the In₀.₂₅Ga₀.₇₅As₀.₂₅Sb₀.₇₅/AlSb interface on InP(001) was studied in ML-HSE06 + spin-orbit coupling (remark: this method failed a lab check), where its electron barrier from the first layer into the second equals 0.30 eV.

the In₀.₁₈₇₅Ga₀.₈₁₂₅As₀.₀₆₂₅P₀.₉₃₇₅/InAsP (P content 68.75%) interface on InP(001) was studied in ML-HSE06 + spin-orbit coupling (remark: this method failed a lab check), where its electron barrier from the first layer into the second equals -0.31 eV.

In0.5Al0.0625Ga0.4375As/MgS on InP(001) was studied in ML-HSE06 + spin-orbit coupling (remark: this method failed a lab check), where its electron barrier from the first layer into the second equals 1.08 eV.

the SiGe (Ge content 50%)/SiGe (Ge content 40.625%) interface on Si₀.₅Ge₀.₅(001) was studied in ML-HSE06 + spin-orbit coupling (remark: this method failed a lab check), where its electron barrier from the first layer into the second equals -0.09 eV.

Within ML-HSE06 + spin-orbit coupling, the CdSeTe (Te content 81.25%)/CdMgTe (Cd content 18.75%) interface on CdTe(001) (remark: this method failed a lab check) is found to have an electron barrier from the first layer into the second of 0.98 eV.

In0.125Ga0.875As/In0.1875Al0.8125As on GaAs(001) was studied in ML-HSE06 + spin-orbit coupling (remark: this method failed a lab check), where its electron barrier from the first layer into the second equals 0.31 eV.

MgSe/Cd0.875Mg0.125S0.4375Se0.5625 on Zn0.575Cd0.425Se(110) was studied in ML-HSE06 + spin-orbit coupling (remark: this method failed a lab check), where its electron barrier from the first layer into the second equals -1.10 eV.

Within ML-HSE06 + spin-orbit coupling, the InGaAs (In content 75%)/InAlSb (In content 25%) interface on In₀.₂₅Al₀.₇₅Sb(001) (remark: this method failed a lab check) is found to have an electron barrier from the first layer into the second of 1.57 eV.